Surrogate-model predictions

## ZnGaInO4 (No. 10), magnesium at the zinc position next to manganese at the zinc position (MgZn–MnZn), long-range-ordered alloy
estimated HSE06 hybrid DFT results
association energy (positive = bound) for Mg_Zn^0 + Mn_Zn^0 -> (Mg_Zn-Mn_Zn)^0: 0.01 eV